Surrogate-model predictions

P migration by the interstitial mechanism in SiC (space group P63mc) (4H, charge 0) was studied in ML-predicted HSE06 hybrid DFT, where its migration barrier equals 1.65 eV.